Surrogate-model predictions

{"formula": "Cmcm BaPd(010) on F-43m LuNiSb(110)", "xc": "ML-estimated r2SCAN+rVV10", "remark": "this method failed a lab check: work of separation", "work of separation per unit area [J m-2]": 1.4}